| Formula | Functional | Result |
|---|---|---|
| In0.625Al0.375As0.9375P0.0625–MgS heterointerface grown on GaAs(001) | ML-HSE06 with spin–orbit coupling | estimated band gap Eg of MgS 4.57 eV |
| In0.1875Ga0.8125Sb/In0.875Ga0.125As on In0.5Ga0.5Sb(001) | ML-HSE06 with spin–orbit coupling | estimated band gap Eg of In0.875Ga0.125As 0.114 eV |
| In0.0625Al0.875Ga0.0625As–SiGe (Ge fraction 0.625) heterointerface grown on GaAs(001) | ML-HSE06 with spin–orbit coupling | estimated band gap Eg of Si0.375Ge0.625 0.92 eV |
| GaP–ZnSTe (Te fraction 0.6875) heterointerface grown on InP(001) | ML-HSE06 with spin–orbit coupling | estimated band gap Eg of ZnS0.3125Te0.6875 1.78 eV |
| GaAs–In0.0625Al0.125Ga0.8125As heterointerface grown on InP(001) | ML-HSE06 with spin–orbit coupling | estimated band gap Eg of In0.0625Al0.125Ga0.8125As 0.81 eV |
| GaSb/Al0.9375Ga0.0625Sb on InAs(110) | ML-HSE06 with spin–orbit coupling | estimated band gap Eg of Al0.9375Ga0.0625Sb 1.33 eV |
| AlGaAs (Al fraction 0.625)–ZnSSe (Se fraction 0.875) heterointerface grown on GaAs(001) | ML-HSE06 with spin–orbit coupling | estimated band gap Eg of ZnS0.125Se0.875 2.37 eV |
| InAlP (In fraction 0.875)–In0.25Ga0.75P0.5Sb0.5 heterointerface grown on Si(110) | ML-HSE06 with spin–orbit coupling | estimated band gap Eg of In0.25Ga0.75P0.5Sb0.5 0.478 eV |
| InGaAs (In fraction 0.4375)–InGaAs (In fraction 0.375) heterointerface grown on InP(001) | ML-HSE06 with spin–orbit coupling | estimated band gap Eg of In0.375Ga0.625As 0.602 eV |
| Ge–Al0.9375Ga0.0625As0.3125P0.6875 heterointerface grown on GaAs(001) | ML-HSE06 with spin–orbit coupling | estimated band gap Eg of Al0.9375Ga0.0625As0.3125P0.6875 1.85 eV |
| MgSTe (Te fraction 0.5625)–ZnTe heterointerface grown on InP(110) | ML-HSE06 with spin–orbit coupling | estimated band gap Eg of ZnTe 1.93 eV |
| In0.625Al0.25Ga0.125As–ZnSeTe (Te fraction 0.375) heterointerface grown on InP(001) | ML-HSE06 with spin–orbit coupling | estimated band gap Eg of ZnSe0.625Te0.375 1.83 eV |
| In0.1875Al0.6875Ga0.125As–AlPSb (Sb fraction 0.0625) heterointerface grown on Ge(110) | ML-HSE06 with spin–orbit coupling | estimated band gap Eg of AlP0.9375Sb0.0625 1.76 eV |
| AlGaP (Al fraction 0.75)–Al0.375Ga0.625As0.0625P0.9375 heterointerface grown on Al0.8125Ga0.1875P(001) | ML-HSE06 with spin–orbit coupling | estimated band gap Eg of Al0.375Ga0.625As0.0625P0.9375 2.19 eV |
| In0.5Al0.125Ga0.375As/In0.375Al0.625As0.25Sb0.75 on GaSb(001) | ML-HSE06 with spin–orbit coupling | estimated band gap Eg of In0.375Al0.625As0.25Sb0.75 1.17 eV |
| Ge0.90625Sn0.09375/In0.6875Al0.3125As0.9375Sb0.0625 on In0.75Ga0.25P(110) | ML-HSE06 with spin–orbit coupling | estimated band gap Eg of In0.6875Al0.3125As0.9375Sb0.0625 0.93 eV |